Estimated by a model fitted to DFT

Q: What does ML-predicted r2SCAN+rVV10 give for TiAl<sub>3</sub>(101) (I4/mmm) deposited on Ti<sub>6</sub>O(10-10) (P-31c)?
A: The work per unit area to separate the interface into two free surfaces is 3.75 J/m2.

Q: What does ML-predicted r2SCAN+rVV10 give for YbIn(100) (Pm-3m) deposited on Bi(0001) (R-3m)?
A: The work per unit area to separate the interface into two free surfaces is 1.24 J/m2.

Q: What does ML-predicted r2SCAN+rVV10 give for Pnma Ni3B(011) on R-3 TiNb3O6(10-11) (remark: this method failed a lab check: work of separation)?
A: The work per unit area to separate the interface into two free surfaces is 1.75 J/m2.

Q: What does ML-predicted r2SCAN+rVV10 give for AuSn<sub>4</sub>(001) (Ccce) deposited on Sb<sub>2</sub>Te<sub>3</sub>(0001) (R-3m) (remark: this method failed a lab check: work of separation)?
A: The work per unit area to separate the interface into two free surfaces is 0.39 J/m2.

Q: What does ML-predicted r2SCAN+rVV10 give for Gd<sub>3</sub>NbO<sub>7</sub>(100) (Cmcm) deposited on AlSb(110) (F-43m)?
A: The work per unit area to separate the interface into two free surfaces is 1.59 J/m2.

Task: estimate the ML-predicted r2SCAN+rVV10 result for MoO<sub>2</sub>(10-1) (P2<sub>1</sub>/c) deposited on WC(11-20) (P-6m2).
Answer: work per unit area to separate the interface into two free surfaces 3.62 J/m2

Q: What does ML-predicted r2SCAN+rVV10 give for the Ir(111)–Li<sub>2</sub>SiO<sub>3</sub>(100) interface (remark: this method failed a lab check: a work of adhesion's change between two substrates)?
A: The reversible work per unit area to separate the interface into two free surfaces is 0.62 J/m2.

Q: What does ML-predicted r2SCAN+rVV10 give for V<sub>2</sub>C(110) (Pbcn) deposited on K<sub>2</sub>PdCl<sub>4</sub>(001) (P4/mmm) (remark: this method failed a lab check: work of separation)?
A: The work per unit area to separate the interface into two free surfaces is 2.03 J/m2.

Q: What does ML-predicted r2SCAN+rVV10 give for VTc(110) (Pm-3m) deposited on Al(110) (Fm-3m)?
A: The work per unit area to separate the interface into two free surfaces is 3.78 J/m2.

Q: What does ML-predicted r2SCAN+rVV10 give for P42/mnm ZnF2(110) on Fm-3m CeO2(110)?
A: The work per unit area to separate the interface into two free surfaces is 0.79 J/m2.

Q: What does ML-predicted r2SCAN+rVV10 give for Fm-3m Li2S(110) on Pm-3m BaSnO3(100)?
A: The work per unit area to separate the interface into two free surfaces is 0.97 J/m2.

Q: What does ML-predicted r2SCAN+rVV10 give for the Pd(001)–Pb-terminated PbTiO<sub>3</sub>(100) interface (remark: this method failed a lab check: a work of adhesion's change between two substrates)?
A: The reversible work per unit area to separate the interface into two free surfaces is 1.18 J/m2.